compound & space group & theory & effective hole mass [m_e] \\
\hline
CsCaInS$_{3}$ & Cmcm & ML-r2SCAN & 1.62 \\
Rb$_{3}$FeSiO$_{4}$(PbO$_{3}$) & P2$_{1}$/m & ML-r²SCAN+U & 8.1 \\